Machine-learning estimates for possibly hypothetical materials:

crystal; symmetry; theory; K [GPa]
La4PtN2In2; C2/m; ML-r²SCAN+rVV10; 60
Cd9Fe6Ni3Pd2; I-42m; ML-DFT (r2SCAN); 102
Ce2OsSi3; Fmmm; ML-DFT (r2SCAN); 100
NbSe; Imma; ML-r²SCAN+rVV10; 112